Machine-learning estimates, not calculations

estimated r²SCAN+rVV10 run on ZnPdF6(0001)/SiO2(101) (I-42d) interface finished: work per unit area to separate the interface into two free surfaces = 1.34 J m-2
estimated r²SCAN+rVV10 run on Fm-3m LaMg3(100) on Im-3m W(110) finished: work per unit area to separate the interface into two free surfaces = 2.62 J m-2
estimated r²SCAN+rVV10 run on MgTe2O5(001)/cubic CdS(110) interface finished: work per unit area to separate the interface into two free surfaces = 0.42 J m-2
estimated r²SCAN+rVV10 run on YAg(110)/Ca4P2O(001) interface (remark: this method failed a lab check: work of separation) finished: work per unit area to separate the interface into two free surfaces = 1.01 J m-2
estimated r²SCAN+rVV10 run on Y5Ge3(0001)/La2O2S(0001) interface (remark: this method failed a lab check: work of separation) finished: work per unit area to separate the interface into two free surfaces = 1.4 J m-2
estimated r²SCAN+rVV10 run on Pmmn CuTe(001) on P42/mnm TaO2(110) finished: work per unit area to separate the interface into two free surfaces = 0.45 J m-2
estimated r²SCAN+rVV10 run on Fd-3m LaMg2(111) on Fm-3m Pd(111) finished: work per unit area to separate the interface into two free surfaces = 4.06 J m-2
estimated r²SCAN+rVV10 run on Fm-3m CoSi2(111) on R3m MoS2(0001) (remark: this method failed a lab check: work of separation) finished: work per unit area to separate the interface into two free surfaces = 0.37 J m-2